Properties predicted by machine learning (not first-principles results):

Calculations on Ba3CoLa (Fmmm) with ML-DFT-r2SCAN yield a plasma energy of 1.78 eV.

With ML-DFT-r2SCAN, we obtain for the (010) surface of HgZnSnAs2S (Cmc21) an E_surf of 0.34 J m-2.